Estimates from a network trained on simulations for materials that may not exist (not calculations).

formula; space group; theory; interband part of Im ε(ω) at a photon energy of 2 eV
Pt₆In₂La₁₅Sr₁₀N₉; I4mm; ML-DFT-r2SCAN; 8
intermetallic Mg₃Rh₂; I4/mmm; ML-DFT-r2SCAN; 14
Ge3Ni2Au; P4/mmm; ML-DFT-r2SCAN; 20
Al9CrInGa; P4/mmm; ML-DFT-r2SCAN; 37